Output of a DFT surrogate:

- CaHf<sub>2</sub>WO<sub>8</sub> in #65: ML-HSE predicted band-gap energy 3.82 eV
- amorphous ZnMgSnO<sub>x</sub> (Zn:Mg:Sn = 64:19:17): ML-r²SCAN (remark: a learned potential made the glass) ε<sub>s</sub> 12.8
- ScGa<sub>18</sub>SiRh<sub>5</sub> in #51, (100) face: ML-r²SCAN workfunction 4.40 eV
- ZnMoO<sub>4</sub> in #63, (110) face, from the bulk band edges: ML-r2SCAN+U ionization potential (IP) 9.29 eV
- Mg4Ni5As4Ir15 in Imm2: ML-r²SCAN (remark: without LO-TO splitting) maximum zone-center phonon frequency (no LO-TO splitting) 328 cm^-1
- NpMn2Si5C6 in P3, (02-21) surface: ML-r²SCAN workfunction 4.18 eV
- InAs<sub>0.375</sub>P<sub>0.625</sub>/In<sub>0.6875</sub>Al<sub>0.3125</sub>As heterojunction, strained to MgS<sub>0.5625</sub>Se<sub>0.4375</sub> (001): ML-HSE06+SOC (remark: this method failed a lab check) VBM of the first layer relative to the second layer -0.09 eV
- GdSi2 on AlGaAs2(001): ML-r²SCAN interfacial energy -0.40 J m-2
- Sb<sub>2</sub>Te<sub>2</sub>S in #166, (0001) face: an ML model of the study of adsorption in HSE06 (starting from r2SCAN's structures) HSE06 ΔE<sub>ads</sub>(H) 1.36 eV
- Ir8Pd in I4/mmm: ML-r²SCAN rigidity modulus 194 GPa
- PtAg<sub>2</sub>Sn<sub>4</sub> in #12, (10-1) face: ML-RPBE workfunction 4.07 eV
- AgGaPdS<sub>4</sub> in #150, antisite Ga on the Pd sublattice: ML-r2SCAN with HSE06 band edges (remark: further charges may be stable) (-1/0) thermodynamic transition level above the valence band edge 0.23 eV